Machine-learning estimates, not calculations

ML-r²SCAN+rVV10 gives a barium(110) coating on silica(001) (α-cristobalite type) (remark: this method failed a lab check: a work of adhesion's change between two substrates) a work of separation of 2.75 J/m².
ML-r²SCAN+rVV10 predicts that a ZrIr3(100)/magnesium oxide (100) junction (remark: this method failed a lab check: work of separation) has a work of separation of 1.1 J/m².